We used a machine-learned model to estimate what the named method would give for every value below; these are not calculations or measurements. Some random noise has been added.

The value we adopt for the estimated r²SCAN+rVV10 work of separation (relaxed, with the impurity staying on whichever surface gives the lower energy) of a film of Ni(111) on TaN-ended TaN(11-21) (ε-TaN structure) with 3.8e14 atoms/cm² of F at the interface (remark: this method has passed no lab check, and failed one on pairs that react) is 1.6 J/m^2.
The estimated HSE data give the binding energy (positive if they attract) (between neutral defects) for a nearest-neighbor Cu$_{\mathrm{i}}$–La$_{\mathrm{In}}$ pair in bixbyite In$_{2}$O$_{3}$ as 0.5 eV.
The total binding energy that estimated HSE assigns to the vacancy-centred As4V cluster in Ge (germanium) (remark: all defects neutral) is 6.3 eV.
Property: relaxed interfacial work of separation; system: the Zn(0001)/Ta2C(01-12) (anti-CdI2 structure) junction incorporating B at a dose of 5.5e14 cm^-2 (remark: not checked against measurements); estimated r²SCAN value: about 2.26 J/m^2.
The entry for a single Bi atom replacing Si at the interface of Si(100) with an overlayer of Lu (remark: an idealized interface) records the estimated r²SCAN bulk-to-interface segregation energy as about -1.2 eV.
Evaluating the pair binding energy (neutral defects, positive if bound) for substitutional Cu adjacent to substitutional Ga (Cu_Ge–Ga_Ge) in Ge with estimated HSE gives 0.2 eV.
